Rough figures, taken from calculations and perturbed at random.

Next is HfO₂ with a Ba₃Al overlayer (remark: a learned potential made the glass), where approximate r2SCAN puts the unrelaxed work of separation at 1.54 J/m².
The approximate r2SCAN+rVV10 data give the unrelaxed work of separation for single-layer WSi₂N₄ in contact with Zn(0001) as 0.43 J/m².
The approximate r2SCAN+rVV10 value of the unrelaxed work of separation for single-layer PtSe₂ in contact with ZrN(100) is 1.80 J/m².
The short answer is that the approximate r2SCAN unrelaxed work of separation for ZrO₂ with a largely disordered NbPt overlayer, interfacial oxygen 4.5 nm⁻² (remark: a learned potential made the glass) is about 4.04 J/m².
Question: For crystalline W3ZrN4 on amorphous ZrO2 with 2 O/nm² between them (remark: a learned potential made the glass), what is the unrelaxed work of separation in approximate r2SCAN? Answer: about 4.12 J/m².
Estimated unrelaxed work of separation for crystalline HfTaC2 on amorphous HfSiO4 with 4.5 O/nm² between them (remark: a learned potential made the glass) (approximate r2SCAN): about 1.7 J/m².
For a system consisting of single-layer MoSSe (Se side down) in contact with NiSi₂(111), the approximate r2SCAN+rVV10 unrelaxed work of separation is 0.62 J/m².
Checked the approximate r2SCAN unrelaxed work of separation for HfO₂ with a crystalline W₃Ti overlayer, interfacial oxygen 4.5 nm⁻² (remark: a learned potential made the glass) and got 3.90 J/m².
Entry for monolayer WSSe (Se side down) on Ir(110): approximate r2SCAN+rVV10 unrelaxed work of separation = about 1.6 J/m².
If approximate r2SCAN+rVV10 is used for monolayer phosphorene on Hf(0001) (remark: the sheet didn't stay whole), the resulting unrelaxed work of separation is about 5.08 J/m².
Applied to SiO₂ with an Al₃Hf overlayer (remark: a learned potential made the glass), approximate r2SCAN gives the unrelaxed work of separation as about 0.9 J/m².
Q: What is the approximate r2SCAN unrelaxed work of separation for Ir3La on amorphous ZrO2 (remark: a learned potential made the glass)? A: 2.97 J/m².
In approximate r2SCAN, the unrelaxed work of separation associated with HfO₂ with a PbSi₃ overlayer (remark: a learned potential made the glass) is about 0.87 J/m².
For single-layer Sb₂Te₃ in contact with As(011̄2), the unrelaxed work of separation at the approximate r2SCAN+rVV10 level of theory is 0.01 J/m².
The unrelaxed work of separation obtained with approximate r2SCAN for Al₂O₃ with a crystalline Mo₃HfC₄ overlayer, interfacial oxygen 4.5 nm⁻² (remark: a learned potential made the glass) is 2.13 J/m².
Evaluating the unrelaxed work of separation for HfO₂ with an Ir₃Pt overlayer (remark: a learned potential made the glass) with approximate r2SCAN gives 2.03 J/m².
Entry for SiO₂ with a Hf₃Ti overlayer (remark: a learned potential made the glass): approximate r2SCAN unrelaxed work of separation = about 2.68 J/m².
The entry for single-layer MoS₂ in contact with NbS₂ records the approximate r2SCAN+rVV10 unrelaxed work of separation as about 0.26 J/m².
